Mg2Mo3O8 (space group P63mc), Ni on Mo's site | ML-HSE06 (remark: further charges may be stable) | transition level above valence band (0/-1): 1.5 eV
Ca2SiSe4 (space group Pnma), Fe on Si's site | ML-DD-RSH-CAM (remark: further charges may be stable) | transition level above valence band (0/-1): 1.1 eV